Surrogate-model predictions for materials that may not exist (not first-principles results)

ML-r2SCAN+rVV10 gives C10H10B2N4 [P2_1/m] a ΔHf of -0.1 eV/atom.